# Neural-network predictions (not first-principles results)

ML-r²SCAN run on orthorhombic Ta5La2Ac3O20 in Cmc21, No. 36, Va(Ac)[0] defect, actinium chemical potential at its upper limit finished: E_f = 13.40 eV
ML-r²SCAN run on tetragonal Rb3SbPd3Se2 in P4bm, No. 100, Va(Se)[0] defect, selenium chemical potential at its upper limit finished: E_f = 2.97 eV
ML-r2SCAN+U run on rhombohedral Ni4VO8 in R-3m, No. 166, Va(V)[0] defect, vanadium chemical potential at its upper limit finished: E_f = 10.09 eV
ML-r²SCAN run on tetragonal Sr4B3HBrN5 in P-4, No. 81, Va(N)[0] defect, nitrogen chemical potential at its upper limit finished: E_f = 3.96 eV
ML-r²SCAN run on NaCuTe in P4/nmm, neutral Te vacancy, Te-rich finished: E_f = 2.64 eV
ML-r²SCAN run on BaMn3O6 in C2/m, neutral O vacancy, O-rich finished: E_f = 2.94 eV
ML-r2SCAN+rVV10 run on rhombohedral AlBa2Se3 in R-3c, No. 167, Va(Se)[0] defect, selenium chemical potential at its upper limit finished: E_f = 3.82 eV
ML-r²SCAN run on cubic ScS in Fm-3m, No. 225, Va(Sc)[0] defect, scandium chemical potential at its upper limit finished: E_f = 0.77 eV